Machine-learning estimates for possibly hypothetical materials (not calculations).

Cu₆RuAg₈ReN₃₂ [C2/m, No. 12]; ML-r2SCAN+U+rVV10; magnetic moment per atom 0.003 Bohr magnetons per atom